Q: What does ML-HSE06 on a learned potential's paths give for Sr migration by the vacancy mechanism in Sr5ZrGa2As3F7 [R-3m] (charge: 2, path: the easiest)?
A: The migration barrier Em is 1.3 eV.

Task: estimate the ML-HSE06 on a learned potential's paths result for oxygen vacancy migration in tetragonal Mg2CaO4 [I41/a, no. 88] (ion charge: -2, path: the easiest).
Answer: migration barrier Em 0.9 eV